Surrogate-model predictions

Task: estimate the ML-estimated r²SCAN+rVV10 result for a trigonal dititanium oxide (0001)/tetragonal Ta2Ni (211) junction.
Answer: work of separation 4.92 J/m²

Q: What does ML-estimated r²SCAN+rVV10 give for the cobalt (0001)/yttrium orthoaluminate (010) (orthorhombic perovskite structure) interface (remark: this method failed a lab check: a work of adhesion's change between two substrates)?
A: The work of separation is 1.98 J/m².

Q: What does ML-estimated r²SCAN+rVV10 give for Pnma BaCu2S2(100) on R-3m KHoS2(0001)?
A: The work of separation is 0.63 J/m².

Task: estimate the ML-estimated r²SCAN+rVV10 result for a tetragonal iron platinum (001)/hexagonal Hf5Si3 (10-11) junction.
Answer: work of separation 4.16 J/m²

Q: What does ML-estimated r²SCAN+rVV10 give for a fcc copper (110)/orthorhombic hafnium monosilicide (210) junction?
A: The work of separation is 2.77 J/m².

Q: What does ML-estimated r²SCAN+rVV10 give for a cubic scandium trialuminide (100)/cubic strontium titanate (100) junction (remark: this method failed a lab check: work of separation)?
A: The work of separation is 2.24 J/m².

Task: estimate the ML-estimated r²SCAN+rVV10 result for a fluorite-type PtIn2 (110)/cubic YIr2 (110) junction.
Answer: work of separation 2.95 J/m²

Task: estimate the ML-estimated r²SCAN+rVV10 result for a cubic Ni3Ge (111)/hexagonal palladium monotelluride (0001) junction.
Answer: work of separation 2.44 J/m²